Rough figures, taken from calculations and perturbed at random.

The approximate DFT (r2SCAN) value of the migration barrier (in all three dimensions) for Ag migration by the interstitial mechanism in SrTiO3 (I4/mcm, tetragonal, charge +2, unpaired electrons: 1) is 2.0 eV.
The approximate hybrid DFT (HSE06) prediction for the migration barrier (in all three dimensions) of Pt_i migration in zinc-blende BAs (q = 0) is 0.9 eV.
Within approximate hybrid DFT (HSE06), the migration barrier (in all three dimensions) for Ag_i migration in ordered zinc-blende InGaAs2 (q = +1) comes to about 0.00 eV.
Within the approximate hybrid DFT (HSE06) approximation, the migration barrier (within the (0 0 1) plane) for Sn_i migration in bulk 2H-MoS2 (q = +2) (remark: r2SCAN's barrier changed by -0.30 eV from the smaller supercell to the larger, so it may not be converged in the cell's size) takes the value about 2.14 eV.
